Rough figures, taken from calculations and perturbed at random.

In the approximate HSE06 hybrid DFT description of Fe_Ga or Fe_In at the In₀.₂₅Ga₀.₇₅N/GaN(0001) interface (2D concentration of 2.85×10¹⁴ atoms per cm²) (remark: a nearly equal site gives another shift), the E(solute at interface) − E(solute in bulk In₀.₂₅Ga₀.₇₅N) is 0.04 eV.
The approximate r2SCAN+rVV10 with HSE06 band edges result for the conduction band lineup (top layer measured from the bottom layer) of YOBr on In2Se3-tet is 2.02 eV.
For Al hopping between interstitial positions in zinc-blende boron nitride (+3 charge state), the approximate r2SCAN meta-GGA migration barrier in all three dimensions is 2.58 eV.
If approximate HSE06 hybrid DFT is used for Te on Si's site next to interstitial O in diamond cubic Si (Fd-3m), the resulting binding energy Eb for EF = Ev + Eg/2 (energy released on pairing) is -0.3 eV.
